Predictions of a model fitted to DFT for real and hypothetical materials

Calculations on AgRu3Y4 in Pm, monoclinic with ML-r²SCAN yield a bulk resistivity at room temperature of 42.5 μΩ cm.
With ML-GGA-PBEsol, we obtain for LiVCo2 in R-3 a bulk resistivity at room temperature of 35.0 μΩ cm.
With ML-r²SCAN, we obtain for VMgSi in Fm-3m, cubic a bulk resistivity at room temperature of 42.0 μΩ cm.
Calculations on FeVTa in Imma, orthorhombic with ML-r²SCAN yield a bulk resistivity at room temperature of 39.5 μΩ cm.
Calculations on PtCa2 in Pnma, orthorhombic with ML-r²SCAN yield a bulk resistivity at room temperature of 22.6 μΩ cm.
Calculations on AuBa2Se in Cmcm, orthorhombic with ML-r²SCAN yield a bulk resistivity at room temperature of 71 μΩ cm.
With ML-GGA-PBEsol, we obtain for RhRuB2 in Fm-3m, cubic a bulk resistivity at room temperature of 6.2 μΩ cm.
With ML-r²SCAN, we obtain for RuNiTa2 in P-31m, trigonal a bulk resistivity at room temperature of 52 μΩ cm.
Calculations on PdPtB in Pnma, orthorhombic with ML-r²SCAN yield a bulk resistivity at room temperature of 14.4 μΩ cm.
With ML-r²SCAN, we obtain for Ga2In3Ag6 in P-1, triclinic a bulk resistivity at room temperature of 16.7 μΩ cm.
Calculations on Sn3NiSr in Cmmm, orthorhombic with ML-r²SCAN yield a bulk resistivity at room temperature of 26.5 μΩ cm.
Calculations on Fe4Cu4Sc3 in Immm, orthorhombic with ML-r²SCAN yield a bulk resistivity at room temperature of 39.8 μΩ cm.
Calculations on MnNi2Ge in P4/mmm, tetragonal with ML-r²SCAN yield a bulk resistivity at room temperature of 26.9 μΩ cm.
Calculations on Sc4MgRh5 in P4/mmm with ML-r²SCAN yield a bulk resistivity at room temperature of 5.3 μΩ cm.
With ML-r²SCAN, we obtain for Mn8Si in Pbam a bulk resistivity at room temperature of 62 μΩ cm.
Calculations on inverse perovskite InTm3N with ML-r²SCAN yield a bulk resistivity at room temperature of 22.2 μΩ cm.